A fitted model's guesses for real and hypothetical materials (not first-principles results):

Calculations on LaSc₂TaPb₂O₁₂ (011) [P2/c, no. 13] (from the bulk band edges) with ML-DFT-HSE06 yield an ionization energy of 7.31 eV.